Machine-learning estimates, not calculations

When the Sr_Hf-W_Hf pair in HfO2 (Pca21) is calculated with ML-HSE06, the pair binding energy at total charge -5 is -0.62 eV.

When the Fe_Al-N_i complex in wurtzite AlN is calculated with ML-predicted HSE06 (remark: shallow levels aren't counted), the 0/-1 charge-state transition energy above the VBM is 2.89 eV.

When Au substituting for Si paired with substitutional Ge on the C sublattice in 3C-SiC is calculated with ML-predicted HSE06 (remark: shallow levels aren't counted), the ε(+1/0) referenced to the valence band edge is 0.52 eV.

We ran ML-estimated HSE06 on a nearest-neighbor pair of Ti at a C site and substitutional N on the C sublattice in diamond (remark: shallow levels aren't counted) and found that its transition level above valence band (0/-1) is 4.08 eV.

When O at an interstitial site and Al at a site normally held by Si side by side in α-quartz SiO2 is calculated with ML-HSE06, the binding energy of the complex formed via Al_Si(0) + O_i(+1) → Al_Si–O_i(+1) is 1.71 eV.

When Mg on Mo's site next to N on S's site in bulk 2H-MoS2 is calculated with ML-HSE06, the binding energy evaluated at the conduction band's bottom is -0.9 eV.

When the Cr_i defect adjacent to C at a site normally held by O in cubic In2O3 is calculated with ML-predicted HSE06, the binding energy (positive if they attract) (C_O(+2) + Cr_i(0) + 2 e⁻ → C_O–Cr_i(0)) is 1.73 eV.

When the nearest-neighbour pair of a vacancy on the O sublattice and the Cl_i defect in hexagonal La2O3 is calculated with ML-predicted HSE06, the charge-neutral pair binding energy is 2.31 eV.

When Ge on the Al sublattice with Li at a site normally held by Al as its nearest neighbour in alpha-Al2O3 is calculated with surrogate HSE06, the binding energy (positive if they attract) (between neutral defects) is 5.53 eV.

When a complex of the O-on-Ge substitution and the Al_Ge substitutional defect at nearest-neighbour separation in germanium is calculated with ML-HSE06, the neutral-state association energy is 1.75 eV.

When P on N's site next to Sr on Ga's site in wurtzite GaN (P63mc) is calculated with ML-predicted HSE06, the fixed-charge binding energy (q = +1) is 0.63 eV.

We ran ML-predicted HSE06 on F on N's site next to I on O's site in orthorhombic Si2N2O and found that its fixed-charge binding energy for F_N(+2) + I_O(+1) → F_N–I_O(+3) is -0.72 eV.

When the nearest-neighbour pair of In on the Zr sublattice and the Co_i defect in monoclinic ZrO2 is calculated with estimated HSE06, the complex binding energy for total charge +1 is 0.73 eV.

We ran ML-predicted HSE06 on interstitial Fe and K at an interstitial site on neighbouring sites in wurtzite ZnO (remark: shallow levels aren't counted) and found that its ε(+3/+2) measured down from the conduction band edge is 1.66 eV.

When the N_O-Y_Cu pair in cuprite Cu2O is calculated with ML-HSE06, the binding energy evaluated at the conduction band's bottom is 0.16 eV.

We ran ML-HSE06 on the Na interstitial as a nearest neighbour of Ni at an interstitial site in cubic InP (F-43m) (remark: shallow levels aren't counted) and found that its +2/+1 thermodynamic level below the CBM is 1.27 eV.